The numbers that follow are not calculations or measurements: all are machine-learned estimates of what the specified method would give. Some random noise has been added.

If you need the interfacial segregation energy for one sodium atom in an interstitial position at an interface site in the ScGa2 (relaxed from COD 1523235)/Si(001) stack (remark: an idealized interface), surrogate r2SCAN meta-GGA gives -0.2 eV.
We report the surrogate HSE06 hybrid DFT binding energy (positive if they attract) (between neutral defects) for interstitial Mn next to interstitial vanadium in diamond-cubic Ge (Fd-3m) as 2.7 eV.
Entry for La on W's site next to Si on W's site in 2H-WSe2 (P63/mmc): surrogate HSE06 hybrid DFT association energy (neutral defects, positive means attraction) = 0.89 eV.
Entry for Pd on Hf's site next to interstitial Zr in monoclinic HfO2 (P21/c): surrogate HSE06 hybrid DFT E_bind (neutral defects, isolated defects minus complex) = 8.5 eV.
Surrogate r2SCAN meta-GGA impurity-modified work of separation for the Cu(111)/TiN(110) boundary decorated with sulfur impurities at 7.9e14 cm⁻² (remark: not checked against measurements): about 1.4 J/m².
Question: For chromium in an interstitial position next to ruthenium in an interstitial position in Si, what is the binding energy Eb (positive means attraction) for neutral defects in surrogate HSE06 hybrid DFT? Answer: about 1.3 eV.
Result for the TiN(001)/WC-terminated W2C(110) junction incorporating 12.5 atoms of sulfur per square nanometre (remark: this method has passed no lab check, and failed one on pairs that react), surrogate r2SCAN+rVV10 level, film-substrate work of separation (including relaxation, with the impurity remaining on the surface where it is more stable): 1.1 J/m².
Surrogate HSE06 hybrid DFT E_bind for neutral pair from neutral constituents (energy released on pairing) for interstitial Cr next to interstitial N in cubic BAs (F-43m): about 1.95 eV.
In the case of amorphous SiO2 on Si(001) with substitutional antimony at the interface (remark: an idealized interface; a learned potential made the glass), the interfacial dopant segregation energy from surrogate r2SCAN meta-GGA is -0.39 eV.
Applied to interstitial hydrogen at the interface that Si(111) forms with ScPt3 (remark: an idealized interface), surrogate r2SCAN meta-GGA gives the dopant segregation energy (best interface site relative to the semiconductor interior, negative if the interface is preferred) as about -1.2 eV.
With the surrogate HSE06 hybrid DFT functional, the complex binding energy for neutral pair from neutral constituents (positive means attraction) for a defect pair of Ru in an interstitial position and Hf in an interstitial position in zinc blende cadmium telluride (#216) works out to 2.44 eV.
Based on surrogate HSE06 hybrid DFT, the Eb (neutral pair from neutral constituents, energy cost of separating the pair) for Bi on Si's site next to interstitial Mn in zinc-blende SiGe (F-43m, an ordered alloy) is estimated at 0.0 eV.
The short answer is that the surrogate HSE06 hybrid DFT binding energy of the complex for neutral defects (isolated defects minus complex) for a nearest-neighbor C_Si–V_Si pair in zinc-blende Si0.5Ge0.5 (F-43m, ordered alloy) is 0.0 eV.
Using surrogate HSE06 hybrid DFT, we find that the Eb (energy cost of separating the pair) for neutral pair from neutral constituents for the Sc-Zr pair (Sc_i–Zr_i) in α-quartz GeO2 is 1.2 eV.
